Machine-learning estimates, not calculations

1. B2 TiTc(110) covered by orthorhombic molybdenum diphosphide (021): ML-predicted r2SCAN+rVV10 work of separation 3.8 J/m²
2. rhombohedral sodium bismuthate (0001) covered by Ruddlesden-Popper Ca3Ti2O7(110): ML-predicted r2SCAN+rVV10 work of separation 0.7 J/m²
3. cubic V3Sb(100) covered by fcc rhodium(110): ML-predicted r2SCAN+rVV10 work of separation 5.7 J/m²
4. tetragonal tin dioxide (101) covered by cubic ruthenium aluminide (100): ML-predicted r2SCAN+rVV10 (remark: this method failed a lab check: work of separation) work of separation 3.2 J/m²
5. rhombohedral RbLaO2(0001) covered by pyrite-type ruthenium ditelluride (110): ML-predicted r2SCAN+rVV10 work of separation 0.4 J/m²
6. tetragonal BaHfN2(001) covered by cubic ruthenium aluminide (110): ML-predicted r2SCAN+rVV10 (remark: this method failed a lab check: work of separation) work of separation 1.1 J/m²
7. D03 triiron silicide (110) covered by monoclinic tantalum triselenide (001): ML-predicted r2SCAN+rVV10 work of separation 1.7 J/m²
8. rhombohedral KYS2(10-11) covered by orthorhombic Ir2Si(001): ML-predicted r2SCAN+rVV10 (remark: this method failed a lab check: work of separation) work of separation 1 J/m²
9. Pnma Ni2Si(101) on Pmmn Cu3Sn(001): ML-predicted r2SCAN+rVV10 work of separation 2.7 J/m²
10. lithium(110) coating on hafnium germanate (112) (scheelite structure): ML-predicted r2SCAN+rVV10 (remark: this method failed a lab check: a work of adhesion's change between two substrates) work of separation 2.7 J/m²
11. cubic cadmium selenide (111)A covered by fcc copper(111): ML-predicted r2SCAN+rVV10 (remark: this method failed a lab check: work of separation) work of separation 1 J/m²
12. pyrite-type ruthenium ditelluride (100) covered by tantalum nitride (10-10) [P-6m2]: ML-predicted r2SCAN+rVV10 (remark: this method failed a lab check: work of separation) work of separation 0.6 J/m²
13. rhombohedral barium hexafluorotitanate (10-10) covered by α-W(100): ML-predicted r2SCAN+rVV10 (remark: this method failed a lab check: work of separation) work of separation 1.1 J/m²
14. M'-GdTaO4(11-1) covered by cubic zirconium carbide (100): ML-predicted r2SCAN+rVV10 (remark: this method failed a lab check: work of separation) work of separation 1.3 J/m²
15. cubic ZrRu(110) covered by cubic calcium(111): ML-predicted r2SCAN+rVV10 work of separation 2.2 J/m²
16. chalcopyrite CaGeN2(001) covered by oP10-CrB4(101): ML-predicted r2SCAN+rVV10 (remark: this method failed a lab check: work of separation) work of separation 3.1 J/m²
17. Pbca HfO2(011) on Pbcm TlF(100): ML-predicted r2SCAN+rVV10 work of separation 0.6 J/m²
18. rock-salt magnesium oxide (100) covered by cubic lead telluride (100): ML-predicted r2SCAN+rVV10 work of separation 0.4 J/m²
19. P4/mbm YB4(001) on Fm-3m Al(110): ML-predicted r2SCAN+rVV10 work of separation 2.8 J/m²
20. orthorhombic Ca3SiO(001) covered by tetragonal Nb3B2(100): ML-predicted r2SCAN+rVV10 (remark: this method failed a lab check: work of separation) work of separation 1.5 J/m²
21. Pnma TiB(101) on Cmc21 BaMgF4(010): ML-predicted r2SCAN+rVV10 (remark: this method failed a lab check: work of separation) work of separation 0.9 J/m²
22. osmium(0001) coating on barium tungstate (101) (scheelite structure): ML-predicted r2SCAN+rVV10 (remark: this method failed a lab check: a work of adhesion's change between two substrates) work of separation 0.6 J/m²
23. Pmc21 AlGaN2(100) [wurtzite (11-20)] on Cmc21 Bi2SiO5(100): ML-predicted r2SCAN+rVV10 work of separation 3.4 J/m²
24. hexagonal ruthenium(0001) covered by hexagonal Ta2GaC(0001): ML-predicted r2SCAN+rVV10 work of separation 6 J/m²